Surrogate-model predictions

| compound | theory | remark | result |
|---|---|---|---|
| P-31m Ta₂N(11-2-1)/I-42m Cu₂CdSiTe₄(110) | ML-predicted r²SCAN+rVV10 | this method failed a lab check: work of separation | work of interfacial separation 1.9 J/m2 |
| R-3m RbDyO₂(0001)/Pnma SrZnO₂(001) | ML-predicted r²SCAN+rVV10 | - | work of interfacial separation 0.5 J/m2 |
| Fm-3m Pt(111)/R-3m Ba₃V₂O₈(01-12) | ML-predicted r²SCAN+rVV10 | this method failed a lab check: work of separation | work of interfacial separation 0.8 J/m2 |
| R3m MoS2(0001) on P-6c2 BaTiSi3O9(0001) | ML-predicted r²SCAN+rVV10 | - | work of interfacial separation 0.4 J/m2 |
| Fm-3m YB₁₂(110)/F-43m BeSe(110) | ML-predicted r²SCAN+rVV10 | this method failed a lab check: work of separation | work of interfacial separation 1.7 J/m2 |
| I4₁/a HfGeO₄(112)/R-3m RbLuSe₂(0001) | ML-predicted r²SCAN+rVV10 | - | work of interfacial separation 0.6 J/m2 |
| I-4 Cu₂ZnSnSe₄(100)/I4/mmm Sr₃Ti₂O₇(001) | ML-predicted r²SCAN+rVV10 | - | work of interfacial separation 0.3 J/m2 |
| P-31m CdAs₂O₆(10-12)/Fm-3m BaTe(100) | ML-predicted r²SCAN+rVV10 | - | work of interfacial separation 1.2 J/m2 |
| Fm-3m ErSb(100)/I4/m Ba₂CaWO₆(110) | ML-predicted r²SCAN+rVV10 | this method failed a lab check: work of separation | work of interfacial separation 1.3 J/m2 |
| Im-3m Cr(100) on P2/c Lu2WO6(001) | ML-predicted r²SCAN+rVV10 | this method failed a lab check: work of separation | work of interfacial separation 2.3 J/m2 |
| Cmcm NbB(111)/Fm-3m YSb(100) | ML-predicted r²SCAN+rVV10 | - | work of interfacial separation 2.1 J/m2 |
| Ni(111) coating on YAlO₃(100) | ML-predicted r²SCAN+rVV10 | this method failed a lab check: a work of adhesion's change between two substrates | work of separation (WoS) 1.5 J/m2 |
| P-6m2 NbN(10-10)/Fm-3m LaBi(100) | ML-predicted r²SCAN+rVV10 | - | work of interfacial separation 1.4 J/m2 |
| I4₁md NbP(001)/Pnma Ca₂Ge(100) | ML-predicted r²SCAN+rVV10 | this method failed a lab check: work of separation | work of interfacial separation 1.9 J/m2 |
| Fm-3m Pd(110)/Pnma BaH₂(001) | ML-predicted r²SCAN+rVV10 | this method failed a lab check: work of separation | work of interfacial separation 2.4 J/m2 |
| P6₃/mmc TaS₂(0001)/P4₂/mnm TiO₂(110) | ML-predicted r²SCAN+rVV10 | this method failed a lab check: work of separation | work of interfacial separation 0.3 J/m2 |
| Pnma Ca3AsN(100) on P213 RuSi(110) | ML-predicted r²SCAN+rVV10 | - | work of interfacial separation 2.1 J/m2 |
| Fddd TiSi₂(010)/P6₃/mmc Ru(10-11) | ML-predicted r²SCAN+rVV10 | - | work of interfacial separation 4.9 J/m2 |
| Cu(111) coating on Mo₂C(101) | ML-predicted r²SCAN+rVV10 | this method has passed no lab check, and failed one on pairs that react | work of separation (WoS) 3.3 J/m2 |
| P2₁/c MoO₂(10-1)/I4₁/amd ScPO₄(110) | ML-predicted r²SCAN+rVV10 | this method failed a lab check: work of separation | work of interfacial separation 0.9 J/m2 |
| P4/mmm CuAu(101) on I41/amd TiO2(112) | ML-predicted r²SCAN+rVV10 | this method failed a lab check: work of separation | work of interfacial separation 0.6 J/m2 |
| P6/mmm NbB2(10-11) on Pm-3m ThTe(110) | ML-predicted r²SCAN+rVV10 | - | work of interfacial separation 2.1 J/m2 |
| Pm-3m Ba₃SnO(110)/Fm-3m Mg₂Ge(110) | ML-predicted r²SCAN+rVV10 | this method failed a lab check: work of separation | work of interfacial separation 0.8 J/m2 |
| Pnnm Zr₂Se(010)/P6₃/mmc AuSn(10-10) | ML-predicted r²SCAN+rVV10 | - | work of interfacial separation 2.1 J/m2 |
| P4/nmm LaCuOSe(100)/Pnma CsPbBr₃(010) | ML-predicted r²SCAN+rVV10 | - | work of interfacial separation 0.6 J/m2 |
| Ca(001) on Ti-ended Ti2SnC(0001) (211 MAX structure) | ML-predicted r²SCAN+rVV10 | this method has passed no lab check, and failed one on pairs that react | work of separation (WoS) 2 J/m2 |
| I4/m Hf₅Te₄(100)/Fm-3m Pt(100) | ML-predicted r²SCAN+rVV10 | - | work of interfacial separation 3.3 J/m2 |
| Pm-3m TmMg(110)/I4₁md TaP(103) | ML-predicted r²SCAN+rVV10 | - | work of interfacial separation 2.9 J/m2 |
| Fd-3m LiZn(110) on P-3m1 Zr5Te6(11-20) | ML-predicted r²SCAN+rVV10 | - | work of interfacial separation 1.5 J/m2 |
| Pm-3m FeNi3(100) on Pm-3n V3Sb(100) | ML-predicted r²SCAN+rVV10 | - | work of interfacial separation 4.7 J/m2 |
| Cmcm YGe(111)/I-42d MgGeAs₂(100) | ML-predicted r²SCAN+rVV10 | this method failed a lab check: work of separation | work of interfacial separation 1.6 J/m2 |
| P-4m2 InGaP2(100) [zincblende (110)] on Pnma LaGaO3(001) | ML-predicted r²SCAN+rVV10 | - | work of interfacial separation 1.4 J/m2 |